Surrogate-model predictions

At the ML-predicted r2SCAN+rVV10 level, C2/c Cu6Sn5(100) on Pm-3m YbHg(110) shows a separation work of 2 J/m2.
According to ML-predicted r2SCAN+rVV10, P63/mmc Ti2GaN(0001) on Fm-3m SrCl2(111) (remark: this method failed a lab check: work of separation) has a separation work of 0.7 J/m2.
According to ML-predicted r2SCAN+rVV10, Pt2Si (100) on AgAlS2 (101) (remark: this method failed a lab check: work of separation) has a separation work of 1.3 J/m2.
At the ML-predicted r2SCAN+rVV10 level, Fm-3m Al(111) on Cmcm ScGe(010) shows a separation work of 1.7 J/m2.
At the ML-predicted r2SCAN+rVV10 level, K (110) in contact with LiTaO3 (10−10) (lithium niobate structure) (remark: this method failed a lab check: a work of adhesion's change between two substrates) shows an ideal work of separation (W_sep) of 0.8 J/m2.
According to ML-predicted r2SCAN+rVV10, Ir3Ge7 (100) on Al (100) has a separation work of 2.3 J/m2.
At the ML-predicted r2SCAN+rVV10 level, Im-3m Mo(110) on R-3c Ni3C(10-14) shows a separation work of 4.9 J/m2.
According to ML-predicted r2SCAN+rVV10, BeS (111)A on CaH2 (001) has a separation work of 1.3 J/m2.
At the ML-predicted r2SCAN+rVV10 level, Sr (111) in contact with Ta3N5 (011) (pseudobrookite structure) (remark: this method failed its lab check) shows an ideal work of separation (W_sep) of 2.1 J/m2.
At the ML-predicted r2SCAN+rVV10 level, Pm-3m HoHg(110) on Fm-3m LaH2(111) shows a separation work of 1.5 J/m2.
According to ML-predicted r2SCAN+rVV10, SrMg2Bi2 (0001) on SnO2 (101) has a separation work of 1.6 J/m2.
According to ML-predicted r2SCAN+rVV10, NiB (010) on MgBe2N2 (0001) (remark: this method failed a lab check: work of separation) has a separation work of 0.9 J/m2.